Ga3AlP4 in #215, at a temperature of 300 K; ML-r²SCAN; κ_lat without phonon-isotope scattering: 62 W/(m K)
Na3Y7Ge3O17 in #1, at a temperature of 300 K; ML-r²SCAN; κ_lat without phonon-isotope scattering: 2.18 W/(m K)
Ga7Ir9S24 in C2/m; ML-r²SCAN+rVV10; Tr(κ_L)/3 of the isotopically pure material at 300 K (BTE, r2SCAN functional): 16.9 W/(m K)
magnesium boron nitride in #123; ML-r²SCAN; Tr(κ_L)/3 of the isotopically pure material at 300 K (BTE, r2SCAN functional): 15.6 W/(m K)
Nb2O4(CO3) in #2, at a temperature of 300 K; ML-r²SCAN; κ_lat without phonon-isotope scattering: 3.8 W/(m K)
GaRh3O6 in #7, at a temperature of 300 K; ML-r²SCAN; κ_lat without phonon-isotope scattering: 26.9 W/(m K)
Cu2CdSnTe3S in #8, at a temperature of 300 K; ML-r²SCAN+rVV10; κ_lat without phonon-isotope scattering: 4.2 W/(m K)
ZnMnCr4S8 in #216, at a temperature of 300 K; ML-r²SCAN; κ_lat without phonon-isotope scattering: 18.3 W/(m K)
C8H17N3O4 in #4, at a temperature of 300 K; ML-r²SCAN; κ_lat without phonon-isotope scattering: 1.50 W/(m K)
Sr2Ca2ZnCdAs4 in #19, temperature: 300; ML-r²SCAN; Tr(κ_L)/3 of the isotopically pure material at 300 K (BTE, r2SCAN functional): 1.45 W/(m K)
RbNaSn2As2 in P3m1; ML-r²SCAN; Tr(κ_L)/3 of the isotopically pure material at 300 K (BTE, r2SCAN functional): 2.26 W/(m K)
Ba3Cd4HgTe8 in #5; ML-r²SCAN+rVV10; Tr(κ_L)/3 of the isotopically pure material at 300 K (BTE, r2SCAN functional): 0.36 W/(m K)
Ba3ScIrO6 in #167, at a temperature of 300 K; ML-r²SCAN; κ_lat without phonon-isotope scattering: 6.2 W/(m K)
YZr5VO14 in #148; ML-r²SCAN; Tr(κ_L)/3 of the isotopically pure material at 300 K (BTE, r2SCAN functional): 2.53 W/(m K)
CdBi4O7 in #15; ML-r²SCAN; Tr(κ_L)/3 of the isotopically pure material at 300 K (BTE, r2SCAN functional): 1.42 W/(m K)
UTiV2O10 in R3m; ML-r²SCAN; Tr(κ_L)/3 of the isotopically pure material at 300 K (BTE, r2SCAN functional): 1.60 W/(m K)
SrLaAgTe2S in #63, at a temperature of 300 K; ML-r²SCAN+rVV10; κ_lat without phonon-isotope scattering: 1.47 W/(m K)
K3Mg2US6 in C2/m; ML-r²SCAN+rVV10; Tr(κ_L)/3 of the isotopically pure material at 300 K (BTE, r2SCAN functional): 2.91 W/(m K)
LaPrGd2O6 in #155, at a temperature of 300 K; ML-r²SCAN; κ_lat without phonon-isotope scattering: 4.1 W/(m K)
YCo3Ga4O12 in #204, at a temperature of 300 K; ML-r²SCAN+U; κ_lat without phonon-isotope scattering: 10.4 W/(m K)
Bi3IrSe6 in Cmce, at 300 K; ML-r²SCAN; κ_lat without phonon-isotope scattering: 1.08 W/(m K)
Cs3Al2P3 in P21/m; ML-r²SCAN+rVV10; Tr(κ_L)/3 of the isotopically pure material at 300 K (BTE, r2SCAN functional): 1.07 W/(m K)
Cs3YSnSb in #49; ML-r²SCAN; Tr(κ_L)/3 of the isotopically pure material at 300 K (BTE, r2SCAN functional): 0.40 W/(m K)
NaGeO(PO4) in #15, at a temperature of 300 K; ML-r²SCAN; κ_lat without phonon-isotope scattering: 5.8 W/(m K)
Li8PbBi2ZnO12 in #3, at a temperature of 300 K; ML-r²SCAN; κ_lat without phonon-isotope scattering: 2.13 W/(m K)
tin(II) iodide in #184, at a temperature of 300 K; ML-r²SCAN+rVV10; κ_lat without phonon-isotope scattering: 0.74 W/(m K)
Ba3Cd9S8O4 in #2; ML-r²SCAN+rVV10; Tr(κ_L)/3 of the isotopically pure material at 300 K (BTE, r2SCAN functional): 1.01 W/(m K)
Bi3CTe3S3 in #1, temperature: 300; ML-r²SCAN+rVV10; Tr(κ_L)/3 of the isotopically pure material at 300 K (BTE, r2SCAN functional): 0.81 W/(m K)
NaSr3DyS3O14 in #2, at a temperature of 300 K; ML-r²SCAN; κ_lat without phonon-isotope scattering: 1.22 W/(m K)
Ac2Se2Te in P-1, temperature: 300; ML-r²SCAN; Tr(κ_L)/3 of the isotopically pure material at 300 K (BTE, r2SCAN functional): 1.83 W/(m K)
Y2GeS5 in #14, temperature: 300; ML-r²SCAN; Tr(κ_L)/3 of the isotopically pure material at 300 K (BTE, r2SCAN functional): 1.35 W/(m K)
In3GaSeS3 in #10, at a temperature of 300 K; ML-r²SCAN+rVV10; κ_lat without phonon-isotope scattering: 4.0 W/(m K)